formula & space group & case & method & remark & result \\
\hline
Ca4P2Se & Fd-3m & (211) surface & ML-r2SCAN+rVV10 & - & VBM depth below vacuum 3.49 eV \\
Ni$_{22}$Ge$_{7}$S$_{4}$ & Cm & - & ML-r2SCAN+rVV10 & - & estimated electronic band gap 0.00 eV \\
(01-12) CaTeF$_{6}$ surface & R-3 & from the bulk band edges & ML-HSE06 & - & VBM depth below vacuum 7.92 eV \\
TiAs$_{2}$ & C2/m & - & ML-r2SCAN+rVV10 & - & formation energy -0.68 eV atom⁻¹ \\
Hf$_{3}$NbNiSe$_{8}$ & I-42m & - & ML-r2SCAN+rVV10 & - & G-modulus 29.5 GPa \\
La$_{2}$Sn$_{5}$ contact on SiGe (001) & - & - & ML-r2SCAN & - & interfacial energy per unit area (γ$_{int}$) 0.36 J/m² \\
HfRh on Ge(001) & - & - & ML-r2SCAN with HSE06 band edges & this method failed a lab check & n-type Schottky barrier height 0.48 eV \\
(102) LaPd$_{3}$Ga$_{4}$ surface & P4/mmm & - & ML-r2SCAN & - & surface energy γ 1.11 J/m² \\
Cl1 F6 Sc1 & Cmcm & - & ML-r2SCAN & - & G-modulus 19.6 GPa \\
CrIn4Br2Cl3 & Pnma & (100) surface & ML-RPBE & - & DFT (RPBE) adsorption energy for H* 0.59 eV \\
NaBi$_{3}$O$_{4}$Cl$_{2}$ & Amm2 & - & ML-r2SCAN & - & effective mass of holes 2.35 m0 \\
Y$_{3}$Si$_{5}$ contact on AlN (000-1) & - & - & ML-r2SCAN & - & interfacial energy per unit area (γ$_{int}$) 1.40 J/m² \\
KNbO$_{3}$/Sr$_{0.5}$Ba$_{0.5}$TiO$_{3}$ heterojunction grown on KTaO$_{3}$(001) & - & - & an ML model of a dielectric-dependent hybrid with spin–orbit coupling & this method failed a lab check & conduction band offset (Ba$_{0.5}$Sr$_{0.5}$TiO$_{3}$ relative to KNbO$_{3}$) 0.53 eV \\
amorphous Al44Si34Ti22 oxynitride with 12% N & - & - & an ML model of a learned potential & - & mass density ρ$_{m}$ 2.92 g/cm^3 \\
Co$_{2}$Si contact on InAs (001) & - & - & ML-r2SCAN & - & interfacial energy per unit area (γ$_{int}$) 1.54 J/m² \\
amorphous Sn58Ga24Ti18 oxide & - & - & ML-r2SCAN+rVV10 & a learned potential made the glass & formation energy -2.08 eV atom⁻¹ \\
LiCHN$_{4}$·H$_{2}$O & Pmma & - & ML-r2SCAN+rVV10 & - & estimated electronic band gap 4.84 eV \\
SrBeBiH & R-3m & temperature: 300 & ML-r2SCAN & - & isotropic average of the lattice thermal conductivity tensor at 300 K without isotopic disorder (phonon Boltzmann equation, r2SCAN meta-GGA) 6.8 W/m·K \\
B1 KF (100) grown on tetragonal LiOH (001) & - & - & ML-r2SCAN+rVV10 with HSE06 band edges & - & valence band offset (KF relative to LiOH) -1.53 eV \\
amorphous C$_{0.71}$Si$_{0.16}$Ge$_{0.13}$ (mass density 2.040 g cm⁻³) & - & - & ML-r2SCAN+rVV10 & a learned potential made the glass & Young's modulus 143 GPa \\
Sr$_{6}$AlCu$_{3}$Au$_{7}$ & R-3m & neutral strontium monovacancy, Sr-rich conditions & ML-r2SCAN & - & formation energy 1.71 eV \\
BaCaPdAu & Fm-3m & - & ML-r2SCAN & - & formation energy -0.64 eV atom⁻¹ \\
amorphous silicon aluminum oxynitride (Si$_{0.87}$Al$_{0.13}$O$_{1.222}$N$_{0.475}$) & - & - & ML-r2SCAN+rVV10 & a learned potential made the glass & material density 2.59 g/cm^3 \\
(010) AuTaO$_{4}$ surface & P2/c & - & ML-r2SCAN & - & surface energy γ 0.75 J/m² \\